Estimates, from a fitted model

Columns: ML-estimated band gap [electron volts]; ML-estimated hardness [GPa]
Na<sub>2</sub>Zn<sub>0.5</sub>Mg<sub>0.5</sub>S<sub>2</sub> 3.65, 1.6
MgSi<sub>0.85</sub>Ge<sub>0.15</sub>N<sub>2</sub> 5.27, 15
TiCo<sub>0.94</sub>Ni<sub>0.06</sub>O<sub>3</sub> 2.27, 7.1
CsSmCdO<sub>3</sub> 3.61, 4.1
PbBO<sub>2</sub>I 3.40, 2.1
CuSI 1.97, 1.6
K<sub>2</sub>Cd(GeSe<sub>3</sub>)<sub>2</sub> 2.19, 1.5
KCdAs 0.43, 1.7